GdSi on a BP(110) substrate
functional: ML-r2SCAN
interfacial energy σ: 0.61 J m⁻²

IrSn on a Si(110) substrate, with interfacial Ba
functional: ML-r2SCAN
interfacial energy σ: -0.29 J m⁻²

ZrSi on AlN(000-1)
functional: ML-r2SCAN
interfacial energy σ: 2.29 J m⁻²

ZrGa$_{2}$ on an In$_{2}$AsP(001) substrate
functional: ML-r2SCAN
interfacial energy σ: 0.41 J m⁻²

LaSi$_{2}$ on a GaN(000$\bar{1}$) substrate
functional: ML-r2SCAN
interfacial energy σ: 0.49 J m⁻²

Cu$_{2}$As on a CdTe(001) substrate
functional: ML-r2SCAN
interfacial energy σ: 0.45 J m⁻²

VH$_{2}$ on a GaN(0001) substrate
functional: ML-r2SCAN
interfacial energy σ: 0.73 J m⁻²

YCu2 on AlSb(001)
functional: ML-r2SCAN
interfacial energy σ: -0.35 J m⁻²

RuO$_{2}$ on a c-BN(110) substrate
functional: ML-r2SCAN
interfacial energy σ: -0.63 J m⁻²

Mg$_{2}$Er on an AlN(0001) substrate
functional: ML-r2SCAN
interfacial energy σ: 1.08 J m⁻²

Mg$_{2}$La on a diamond(111) substrate
functional: ML-r2SCAN
interfacial energy σ: 2.62 J m⁻²

Y on Ga2AsP(001)
functional: ML-r2SCAN
interfacial energy σ: -3.70 J m⁻²

TaPd3 on InAlP2(110)
functional: ML-r2SCAN
interfacial energy σ: 0.53 J m⁻²

Zr$_{2}$Si on a ZnO(0001) substrate
functional: ML-r2SCAN
interfacial energy σ: -4.33 J m⁻²

NbS on 4H-SiC(0001)
functional: ML-r2SCAN
interfacial energy σ: 1.62 J m⁻²

TiCu2Al on InGaP2(001)
functional: ML-r2SCAN
interfacial energy σ: 0.49 J m⁻²

TaIr$_{3}$ on an In$_{2}$AsP(001) substrate
functional: ML-r2SCAN
interfacial energy σ: 1.17 J m⁻²

CoSn$_{2}$ on an InAs(110) substrate
functional: ML-r2SCAN
interfacial energy σ: 0.62 J m⁻²

Hf$_{2}$Au on a diamond(110) substrate
functional: ML-r2SCAN
interfacial energy σ: 2.85 J m⁻²

ScRh3 on H-terminated diamond(111)
functional: ML-r2SCAN
interfacial energy σ: 0.55 J m⁻²

NiSb on a diamond(111) substrate
functional: ML-r2SCAN
interfacial energy σ: 3.71 J m⁻²

FeB$_{4}$ on a SiGe(110) substrate
functional: ML-r2SCAN
interfacial energy σ: 1.43 J m⁻²

TaV2 on GaSb(001)
functional: ML-r2SCAN
interfacial energy σ: 0.56 J m⁻²

PtSn$_{2}$ on a Si(001) substrate
functional: ML-r2SCAN
interfacial energy σ: 0.64 J m⁻²